Crystal; Space group; Case; Theory; Remark; Result
rhombohedral CuAlO2(11-20) contacted by orthorhombic VB(010), lattice match 3; -; -; ML-r2SCAN+rVV10 with HSE06 band edges; this method failed a lab check; electron barrier 1.4 eV
amorphous Pd82Ni11Ga7 oxide; -; -; ML-r2SCAN+rVV10; a learned potential made the glass; density 6.1 g/cm³
LiSr2CoN2; P42/mnm; -; ML-r²SCAN; -; hole mass 8 m_e
RbK3ZnSb2; P63/mmc; -; ML-r2SCAN+rVV10; -; mean electron mass 0.25 electron masses
Sr2Zn2TcMoN7; No. 189; nitrogen vacancy (V_N) diffusion, ion charge: -3, path: the easiest; ML-r2SCAN on a learned potential's paths; -; migration barrier 1.1 eV
Y10Ga3N3; No. 189; -; ML-GGA-PBEsol; -; energy of formation -1.0 eV per atom
CuRu2WO11; P21/m; -; ML-r²SCAN; -; resistivity at 300 K 111 μΩ cm
amorphous B91Hf9 oxide; -; -; ML-r²SCAN; a learned potential made the glass; static dielectric constant 4.5
K2Rh3S4(111); No. 69; from the bulk band edges; ML-r2SCAN+rVV10; -; ionization potential 4.2 eV
Ru(0001) deposited on ζ-Fe2N-type Mo2C(110); -; -; ML-r2SCAN+rVV10; this method failed a lab check; work of separation 4.7 J/m²
non-crystalline Si58C21N6H15 (density 2.433 g/cm³); -; -; ML-r2SCAN+rVV10; a learned potential made the glass; formation energy 0.1 eV/atom
Ho2Ga2Ge3(100); No. 12; -; ML-r²SCAN; -; work function 4.3 eV